Estimated by a model fitted to DFT

{"formula": "HZO (HfZrO4)", "sg": "Pc, no. 7", "case": "W–Co complex (W_Hf–Co_i), modeled as an ordered alloy", "xc": "ML-predicted HSE06 hybrid DFT", "remark": "shallow levels aren't counted", "charge-state transition level (-/2-) under the CBM [eV]": 0.79}
{"formula": "rhombohedral lanthanum aluminate", "sg": "R-3c, no. 167", "case": "As–Mg complex (As_La–Mg_Al)", "xc": "ML-predicted HSE06 hybrid DFT", "Eb (As_La²⁺ + Mg_Al⁺ -> (As_La-Mg_Al)³⁺, > 0 is attractive) [eV]": 0.68}
{"formula": "zinc-blende ZnTe", "case": "interstitial He (He_i) diffusion, q=+2", "xc": "ML-estimated r2SCAN meta-GGA", "migration barrier [eV]": 0.7}
{"formula": "4H-silicon carbide", "sg": "P63mc, no. 186", "case": "Al–Mg complex (Al_C–Mg_Si)", "xc": "ML-estimated HSE06 hybrid DFT", "Eb (Al_C⁺ + Mg_Si⁻ -> (Al_C-Mg_Si)⁰, > 0 is attractive) [eV]": 2.21}
{"formula": "InP", "sg": "F-43m", "case": "Ru migration by the interstitial mechanism, zinc-blende, charge 0", "xc": "ML-r2SCAN meta-GGA", "migration barrier [eV]": 0.89}
{"formula": "hexagonal La2O3", "sg": "P-3m1", "case": "Al on La's site next to B on La's site", "xc": "estimated HSE06 hybrid DFT", "Eb (Al_La⁻ + B_La²⁻ -> (Al_La-B_La)³⁻, > 0 is attractive) [eV]": 0.32}
{"formula": "zinc-blende gallium phosphide", "sg": "F-43m, no. 216", "case": "Ni–O complex (Ni_Ga–O_i)", "xc": "surrogate HSE06 hybrid DFT", "remark": "shallow levels aren't counted", "charge-state transition level (0/-) referenced to the VBM [eV]": 0.38}
{"formula": "C", "sg": "Fd-3m", "case": "O on C's site next to interstitial Cl", "xc": "estimated HSE06 hybrid DFT", "Eb (EF at midgap, > 0 is attractive) [eV]": 4.23}
{"formula": "baddeleyite-type hafnium oxide", "case": "Mg–O complex (Mg_Hf–O_i)", "xc": "ML-predicted HSE06 hybrid DFT", "Eb (neutral defects, > 0 is attractive) [eV]": 1.41}
{"formula": "rock-salt tantalum carbide", "case": "vacancy-mediated Ge diffusion on the Ta sublattice", "xc": "ML-predicted r2SCAN meta-GGA", "migration barrier [eV]": 4.36}
{"formula": "sinoite (disilicon dinitride oxide)", "case": "B–K complex (B_Si–K_Si)", "xc": "estimated HSE06 hybrid DFT", "remark": "shallow levels aren't counted", "charge-state transition level (+/0) referenced to the VBM [eV]": 0.84}
{"formula": "wurtzite aluminum nitride", "case": "interstitial Te (Te_i) diffusion, q=+2", "xc": "surrogate HSE06 hybrid DFT", "migration barrier [eV]": 1.62}
{"formula": "bixbyite In2O3", "sg": "Ia-3", "case": "interstitial K next to interstitial vanadium (V, which isn't a vacancy)", "xc": "ML-HSE06 hybrid DFT", "remark": "shallow levels aren't counted", "charge-state transition level (4+/3+) referenced to the VBM [eV]": 1.66}
{"formula": "α-Al2O3", "sg": "R-3c", "case": "Ge on Al's site next to interstitial Mn", "xc": "ML-estimated HSE06 hybrid DFT", "Eb (Ge_Al⁺ + Mn_i⁺ -> (Ge_Al-Mn_i)²⁺, > 0 is attractive) [eV]": -0.18}
{"formula": "diamond-cubic germanium", "case": "B–N complex (B_Ge–N_i)", "xc": "estimated HSE06 hybrid DFT", "Eb (B_Ge⁻ + N_i⁺ -> (B_Ge-N_i)⁰, > 0 is attractive) [eV]": 1.07}
{"formula": "wurtzite ZnO", "sg": "P63mc", "case": "P on O's site next to S on O's site", "xc": "ML-HSE06 hybrid DFT", "Eb (P_O³⁺ + S_O⁰ -> (P_O-S_O)³⁺, > 0 is attractive) [eV]": 0.86}
{"formula": "BN", "sg": "P63/mmc", "case": "Cl migration by the vacancy mechanism, hexagonal, on N's site, paired with a vacancy of N, charge +3", "xc": "estimated HSE06 hybrid DFT", "migration barrier [eV]": 5.37}
{"formula": "low quartz (silica)", "case": "Br–N complex (Br_O–N_O)", "xc": "ML-estimated HSE06 hybrid DFT", "Eb (Br_O⁺ + N_O⁻ -> (Br_O-N_O)⁰, > 0 is attractive) [eV]": 1.88}
{"formula": "monoclinic zirconia", "sg": "P21/c, no. 14", "case": "As–W complex (As_Zr–W_Zr)", "xc": "ML-HSE06 hybrid DFT", "remark": "shallow levels aren't counted", "charge-state transition level (0/-) referenced to the VBM [eV]": 3.84}
{"formula": "2H-tungsten disulfide", "case": "Nb–Zr complex (Nb_W–Zr_W)", "xc": "ML-HSE06 hybrid DFT", "remark": "shallow levels aren't counted", "charge-state transition level (-/2-) referenced to the VBM [eV]": 0.67}
{"formula": "rutile tin dioxide", "case": "Al–Si complex (Al_Sn–Si_O)", "xc": "estimated HSE06 hybrid DFT", "remark": "shallow levels aren't counted", "charge-state transition level (3+/+) referenced to the VBM [eV]": 2.05}
{"formula": "rutile titanium dioxide", "case": "Al–Mn complex (Al_Ti–Mn_i)", "xc": "ML-HSE06 hybrid DFT", "Eb (Al_Ti⁻ + Mn_i²⁺ -> (Al_Ti-Mn_i)⁺, > 0 is attractive) [eV]": 0.45}
{"formula": "beta-silicon nitride", "case": "As–O complex (As_N–O_i)", "xc": "estimated HSE06 hybrid DFT", "Eb (As_N²⁺ + O_i⁰ -> (As_N-O_i)²⁺, > 0 is attractive) [eV]": 2.44}
{"formula": "bulk 2H-tungsten diselenide", "case": "interstitial Ta (Ta_i) diffusion, q=0", "xc": "estimated r2SCAN meta-GGA", "migration barrier [eV]": 1.79}
{"formula": "ZnSe", "sg": "F-43m", "case": "C migration by the vacancy mechanism, zinc-blende, on Se's site, paired with a vacancy of Se, charge +2", "xc": "ML-estimated r2SCAN meta-GGA", "migration barrier [eV]": 1.68}
{"formula": "CaF2", "sg": "Fm-3m", "case": "S migration by the interstitial mechanism, fluorite-type, charge 0", "xc": "estimated r2SCAN meta-GGA", "migration barrier [eV]": 0.64}
{"formula": "rhombohedral lithium tantalate", "case": "interstitial Au (Au_i) diffusion, q=-1", "xc": "estimated r2SCAN meta-GGA", "migration barrier [eV]": 1.12}
{"formula": "bixbyite yttrium oxide", "case": "Be–Ge complex (Be_Y–Ge_Y)", "xc": "ML-estimated HSE06 hybrid DFT", "Eb (Be_Y⁰ + Ge_Y⁺ -> (Be_Y-Ge_Y)⁺, > 0 is attractive) [eV]": 0.8}
{"formula": "silicon-I", "case": "Sb–Se complex (Sb_Si–Se_Si)", "xc": "estimated HSE06 hybrid DFT", "remark": "shallow levels aren't counted", "charge-state transition level (+/0) referenced to the VBM [eV]": 1.02}
{"formula": "tetragonal SrTiO3", "sg": "I4/mcm", "case": "Be on Sr's site next to P on O's site", "xc": "estimated HSE06 hybrid DFT", "Eb (Be_Sr⁰ + P_O⁵⁺ -> (Be_Sr-P_O)⁵⁺, > 0 is attractive) [eV]": 1.95}
{"formula": "zircon (ZrSiO4)", "case": "Lu–P complex (Lu_Zr–P_O)", "xc": "surrogate HSE06 hybrid DFT", "Eb (Lu_Zr⁻ + P_O³⁺ -> (Lu_Zr-P_O)²⁺, > 0 is attractive) [eV]": 1.35}
{"formula": "hafnon (hafnium silicate)", "case": "Ba–Sn complex (Ba_Si–Sn_Hf)", "xc": "ML-estimated HSE06 hybrid DFT", "remark": "shallow levels aren't counted", "charge-state transition level (2+/+) under the CBM [eV]": 6.66}